Estimated by a model fitted to DFT

| crystal | symmetry | case | functional | result |
|---|---|---|---|---|
| wurtzite AlN | - | Cl-Ge pair (ClN–GeAl) | ML-DFT-HSE06 | binding energy (positive if they attract) (Fermi level at mid-gap) -1.44 eV |
| zincblende Si0.5Ge0.5 | - | N-S pair (NSi–SGe), modeled as an ordered alloy | ML-estimated DFT-HSE06 | binding energy (positive if they attract) (N_Si(-1) + S_Ge(+1) → N_Si–S_Ge(0)) 2.06 eV |
| hexagonal La2O3 | P-3m1 | Sn on La's site next to Zr on La's site | ML-estimated DFT-HSE06 | binding energy (positive if they attract) (between neutral defects) 2.15 eV |
| monoclinic HfO2 | P2_1/c | O-Sn pair (OHf–SnHf) | ML-estimated DFT-HSE06 | binding energy (positive if they attract) (Fermi level at the host's own trapped hole's level) 0.32 eV |
| zinc-blende CdTe | F-43m | interstitial Co next to interstitial Cr | ML-predicted DFT-HSE06 | binding energy (positive if they attract) (Co_i(+1) + Cr_i(0) → Co_i–Cr_i(+1)) 0.34 eV |
| cubic InP | F-43m | Ga-Si pair (GaIn–SiIn) | ML-predicted DFT-HSE06 | binding energy (positive if they attract) (Fermi level at the conduction band's bottom) -0.04 eV |
| c-Si | - | pair made of a substitutional As dopant and a substitutional vanadium dopant | ML-estimated DFT-HSE06 | binding energy (positive if they attract) (between neutral defects) 1.06 eV |
| α-quartz SiO2 | P3221 | P on Si's site next to interstitial Cr | ML-estimated DFT-HSE06 | binding energy (positive if they attract) (P_Si(+1) + Cr_i(+1) → P_Si–Cr_i(+2)) -1.1 eV |
| bixbyite In2O3 | Ia-3 | As-Li pair (AsIn–LiIn) | ML-DFT-HSE06 | binding energy (positive if they attract) (As_In(+2) + Li_In(0) → As_In–Li_In(+2)) 0.9 eV |
| zincite (ZnO) | - | Ga-P pair (GaZn–PZn) | ML-predicted DFT-HSE06 | binding energy (positive if they attract) (Ga_Zn(+1) + P_Zn(+1) → Ga_Zn–P_Zn(+2)) -0.39 eV |
| zincblende AlAs | F-43m | K-Mn pair (KAl–MnAl) | ML-DFT-HSE06 | binding energy (positive if they attract) (K_Al(-1) + Mn_Al(-1) → K_Al–Mn_Al(-2)) 0.23 eV |
| α-Al2O3 | R-3c | Ca-In pair (CaAl–InAl) | estimated DFT-HSE06 | binding energy (positive if they attract) (Ca_Al(+2) + In_Al(0) → Ca_Al–In_Al(+2)) 0.12 eV |
| romarchite (SnO) | - | C-Ta pair (CSn–TaSn) | ML-predicted DFT-HSE06 | binding energy (positive if they attract) (Fermi level at the valence band's top) 0.01 eV |
| 4H-SiC | - | Ru-vacancy pair (RuC–VC) | ML-estimated DFT-HSE06 | binding energy (positive if they attract) (Ru_C(0) + v_C(0) → Ru_C–v_C(0)) 2.86 eV |
| monoclinic ZrO2 | - | Cr-Li pair (Cr_i–Li_i) | estimated DFT-HSE06 | binding energy (positive if they attract) (Fermi level at the host's own trapped hole's level) -0.35 eV |
| monoclinic Ga2O3 | - | Mo-Se pair (MoGa–SeO) | estimated DFT-HSE06 | binding energy (positive if they attract) (Fermi level at the conduction band's bottom) 0.16 eV |
| C | Fd-3m | Be-H pair (Be_i–H_i) | ML-predicted DFT-HSE06 | binding energy (positive if they attract) (Fermi level at the conduction band's bottom) 1.26 eV |
| h-BN | P6_3/mmc | C-Mg pair (CN–MgB) | ML-estimated DFT-HSE06 | binding energy (positive if they attract) (between neutral defects) 1.25 eV |
| hexagonal GeO2 | - | Ca-Zn pair (CaGe–ZnGe) | ML-predicted DFT-HSE06 | binding energy (positive if they attract) (Fermi level at the conduction band's bottom) -2.22 eV |
| hexagonal GaN | - | Zn-O pair (Zn_Ga–O_i) | surrogate DFT-HSE06 | binding energy (positive if they attract) (Zn_Ga(-1) + O_i(0) → Zn_Ga–O_i(-1)) 0.16 eV |
| HfSiO4 | I4_1/amd | Cu-Hf pair (Cu_i–Hf_i) | estimated DFT-HSE06 | binding energy (positive if they attract) (Cu_i(+1) + Hf_i(+4) → Cu_i–Hf_i(+5)) -0.81 eV |
| diamond-cubic Ge | Fd-3m | Mg on Ge's site next to Sb on Ge's site | ML-DFT-HSE06 | binding energy (positive if they attract) (between neutral defects) 1.56 eV |
| ordered Hf0.5Zr0.5O2 | Pc | Ca-Ta pair (CaZr–TaZr), modeled as an ordered alloy | ML-predicted DFT-HSE06 | binding energy (positive if they attract) (Fermi level at the host's own trapped hole's level) 0.21 eV |
| InGaZnO4 | P2/m | Fe on In's site next to Hf on Zn's site, an ordered alloy | ML-estimated DFT-HSE06 | binding energy (positive if they attract) (Fermi level at the valence band's top) -0.25 eV |